Estimates, from a fitted model

For each compound: ML-estimated bulk modulus K [GPa]; ML-estimated enthalpy of formation [eV atom⁻¹]; ML-estimated volume per atom [Å³]; ML-estimated Debye temperature Θ_D [K]; ML-estimated polycrystalline Young's modulus [gigapascals]
ClLaPbS2: 49.1 -1.76 26.0 210 60
Ga2Te2S: 38.5 -0.66 28.0 220 50
RbCr5O8: 167 -2.32 11.06 540 203
LaFeCu4: 96 -0.08 15.81 260 91
Al2CoP3: 106 -0.60 15.92 510 164
DyFeS3: 81 -1.45 19.12 300 98
TlGa(CO)4 (No. 88): 23.9 -0.79 16.35 230 29.7
Ba0.42Ni4Sb9.66Si2.34: 86 -0.27 21.8 280 112
NiSn2SrO6: 147 -2.11 12.61 440 172
Sr3Ti4Nb6O26: 98 -3.12 13.06 470 154
Ba2La2NiW2O12: 124 -2.87 13.29 360 155
Mg0.97Mn0.03H2O2: 41.1 -1.90 8.18 570 87
Ni0.1Au0.9: 169 0.03 16.33 170 90
MgSe0.2S0.8: 71 -1.71 18.30 480 118
EuIn5MoIr2: 106 -0.35 20.9 210 117
Nb6SnTe8: 75 -0.53 24.7 220 98
SrI4O11: 36.9 -0.81 15.82 230 46.1
Mo2O: 271 -0.75 12.32 400 223
YbPtF6: 21.3 -2.72 14.34 210 37.5
AlAu2: 137 -0.34 16.11 210 105
GeC: 198 0.12 11.92 740 368
Na(OsP3)4 (No. 204): 176 -0.50 15.42 490 218
Cd4N0.32Li0.48 (No. 221): 50 -0.04 20.3 190 62
Ca4GdSc3O10: 134 -3.65 13.25 540 179
Eu2Pd2O7: 187 -1.88 12.10 400 192
H2Mg2O5Si (No. 44): 71 -2.58 10.04 590 106
Na24Ge136: 57 -0.03 22.3 280 72
Ba2Re3O9: 149 -2.24 13.39 370 192
MgRuF6: 21.4 -2.66 12.71 350 56
SnTe0.1S1.9: 30.1 -0.50 23.5 230 50.0
CeCo4Sb12: 92 -0.29 22.4 300 144
HoPt2C2: 186 -0.43 13.98 260 142